# Machine-learning estimates for known or invented materials

Rb<sub>2</sub>MoO<sub>4</sub> in Fd-3m, #227, (110) surface / ML-r2SCAN meta-GGA / surface energy: 0.33 J/m2
CrMn on amorphous Al2O3 / ML-r2SCAN meta-GGA (remark: a learned potential made the glass) / unrelaxed work of separation: 2.41 J/m²